crystal, symmetry, case, theory, remark, result
La6PtBr10, P-1, -, ML-r²SCAN+U+rVV10, -, estimated energy band gap 0.6 eV
CuGa2RhS5(010) slab, Cm, from the bulk band edges, ML-HSE06, -, ionization energy 5.9 eV
HgLaAuSSe2, Cmcm, -, ML-r²SCAN and r²SCAN+rVV10, -, static dielectric constant 18
amorphous Ni89Al6P5 oxide, -, -, ML-r²SCAN+rVV10, a learned potential made the glass, volumetric mass density 5.3 g/cm^3
trigonal Cs2PtC2 (10-10)/monoclinic Y2SiO5 (20-1) heterointerface, -, -, ML-r²SCAN+rVV10 with HSE06 band edges, -, band offset VBM(Cs2PtC2) − VBM(Y2SiO5) 3.9 eV
amorphous SiO2/HfO2 stack with an oxide layer whose cations are 75% tin and 25% strontium, -, -, ML-r2SCAN, a learned potential made the glass; this method failed a lab check; the HfO2 is largely crystalline, ΔVt -0.35 V
NaSm3SiS7, P63, -, ML-HSE06, 4f levels left out, estimated energy band gap 3.0 eV
CaBe4Ge4Rh7, I4/mmm, -, ML-r2SCAN, -, formation energy from the elements -0.7 eV/atom
HfRh3(100) slab, Pm-3m, -, ML-r2SCAN, -, vacuum work function 4.5 eV
HgGa2Te4, I-4, -, ML-HSEsol, without LO-TO splitting, highest-frequency Γ mode without LO–TO splitting 216 1/cm
NaZnVO4(010) slab, Cmcm, from the bulk band edges, ML-HSE06, -, ionization energy 8.5 eV
TcGa31Pb8Sb16Pt7I, Cm, -, ML-r²SCAN+rVV10, -, formation energy from the elements -0.2 eV/atom
Zn3O(SO4)2, P21/m, -, ML-r²SCAN+rVV10, -, effective hole mass 2.5 m_0
NiTi4(AsO4)6, R-3, -, ML-HSE06, -, clamped-ion dielectric permittivity ε(∞) 3.5
In0.375Ga0.625As0.875Sb0.125/Hg0.1875Zn0.125Cd0.25Mg0.4375S0.75Se0.25 on InP(110), -, -, ML-HSE06 + spin-orbit coupling, this method failed a lab check, band offset VBM(In0.375Ga0.625As0.875Sb0.125) − VBM(Hg0.1875Zn0.125Cd0.25Mg0.4375S0.75Se0.25) 1.5 eV
Na2Cd(CO3)2, R-3m, -, ML-r2SCAN, -, clamped-ion dielectric permittivity ε(∞) 2.6
SiGe3 with a Be0.5Zr0.5O1.09N0.27 overlayer, -, -, ML-r²SCAN with hybrid band edges, a learned potential made the glass; this method failed a lab check, conduction band offset (barrier for electrons) 1.8 eV
Y2Se2S, C2/m, at a temperature of 300 K, ML-r²SCAN+rVV10, -, lattice thermal conductivity without isotope scattering 4 W/m-K
"cubic KMgH3 (110)/tetragonal Zn3P2 (100) heterointerface, coincidence cell 3", -, -, ML-r²SCAN+rVV10 with HSE06 band edges, -, band offset VBM(KMgH3) − VBM(Zn3P2) -2.4 eV
"crystalline Mo3HfN4 on HfSiO4, with 4.5 O/nm² at the interface", -, -, ML-r2SCAN, a learned potential made the glass; this method failed a lab check, gate electrode EWF 5.3 eV
"a-SiAlYTiOxNy (Si:Al:Y:Ti = 52:27:17:4, O:N = 70:30)", -, -, ML-r2SCAN, a learned potential made the glass, estimated energy gap including band tails 2.8 eV
CrHV2O7, P21/c, -, ML-r²SCAN+U, -, B_0 83 GPa
"monoclinic Ga2Se3 (010)/cubic Si (110) heterointerface, coincidence cell 2", -, -, ML-r²SCAN+rVV10 with HSE06 band edges, -, band offset VBM(Ga2Se3) − VBM(Si) -0.9 eV
Cs2CeIn2As4, C2/m, (20-1) surface, ML-r²SCAN+rVV10, -, γ_surf 0.4 J/m^2
LiBaAs(001) slab, Pnma, from the bulk band edges, ML-HSE06, -, ionization energy 2.2 eV
Sr4Ta4Nb7Ga5Pt2, Pmm2, -, ML-r2SCAN, -, plasma energy ħω_p 2.5 eV
GdBe3As3, R-3, "Be vacancy, in the growth that favours it most", ML-r²SCAN+rVV10 with HSE06 band edges, further charges may be stable, formation energy ΔE_f with the Fermi level at the center of the bandgap 0.5 eV
"a-SiMgOxNy (Si:Mg = 74:26, O:N = 8:92)", -, -, ML-r²SCAN+rVV10, a learned potential made the glass, volumetric mass density 3.0 g/cm^3
Cr3Si5B, Pmmm, -, ML-r2SCAN, -, shear modulus 184 GPa
Na4Ca4Al4TeSe3O24, P-1, -, ML-r²SCAN+rVV10, -, shear modulus 66 GPa
Ra24Sb12As4H6O13, P3m1, -, ML-HSE06, -, clamped-ion dielectric permittivity ε(∞) 6.4
hexagonal GaN (11-20)/monoclinic As2Se3 (010) heterointerface, -, -, ML-r²SCAN+rVV10 with HSE06 band edges, -, band offset VBM(GaN) − VBM(As2Se3) -0.7 eV